{"formula": "AuGa2 on Ge(001)", "xc": "ML-r2SCAN with HSE06 band edges", "remark": "this method failed a lab check", "φBn [eV]": 0.7}
{"formula": "Ga2AsSb (001)/Ca2In interface", "xc": "ML-r2SCAN with HSE06 band edges", "remark": "this method failed a lab check", "φBn [eV]": -0.2}
{"formula": "Sr5Si3 on diamond(110)", "xc": "ML-r2SCAN with HSE06 band edges", "remark": "this method failed a lab check", "φBn [eV]": 3.9}
{"formula": "InAlAs2 (001)/AuCu3 interface", "xc": "ML-r2SCAN with HSE06 band edges", "remark": "this method failed a lab check", "φBn [eV]": 0.6}
{"formula": "silicon (100)/Pd2Ga interface", "xc": "ML-r2SCAN with HSE06 band edges", "remark": "this method failed a lab check", "φBn [eV]": 0.6}
{"formula": "c-BN (001)/LaRh3 interface", "xc": "ML-r2SCAN with HSE06 band edges", "remark": "this method failed a lab check", "φBn [eV]": 4.0}
{"formula": "TiAl2 on Ga2AsSb(110)", "xc": "ML-r2SCAN with HSE06 band edges", "remark": "this method failed a lab check", "φBn [eV]": 0.0}
{"formula": "H-terminated diamond (110)/titanium trialuminide interface", "xc": "ML-r2SCAN with HSE06 band edges", "remark": "this method failed a lab check", "φBn [eV]": 4.9}
{"formula": "NiBi2 on CdSe(000-1)", "xc": "ML-r2SCAN with HSE06 band edges", "remark": "this method failed a lab check", "φBn [eV]": 0.2}
{"formula": "6H-SiC (000-1)/Er3Si5 interface", "xc": "ML-r2SCAN with HSE06 band edges", "remark": "this method failed a lab check; 4f levels left out", "φBn [eV]": 1.7}
{"formula": "O-terminated diamond (111)/niobium digermanide interface", "xc": "ML-r2SCAN with HSE06 band edges", "remark": "this method failed a lab check", "φBn [eV]": 3.8}
{"formula": "gallium nitride (10-10)/Au2Pb interface", "xc": "ML-r2SCAN with HSE06 band edges", "remark": "this method failed a lab check", "φBn [eV]": 1.2}